Mn2FeAl intermetallic (space group Pmmm), (102) surface | ML-r2SCAN | surface energy γ: 1.91 J/m2
a-Y13.1Al10.2Si7.6Ta5.4O63.7 | ML-HSE06 (remark: a learned potential made the glass) | predicted electronic gap counting tail states: 5.30 eV
ordered K0.5Li0.5VSi2O6 (space group P-3m1) | ML-r2SCAN+U | incompressibility: 77 GPa
Ba3Al2Fe4Te6S6 (space group P-1) | ML-r2SCAN+rVV10 (remark: without LO-TO splitting) | highest optical phonon frequency at Γ: 453 1/cm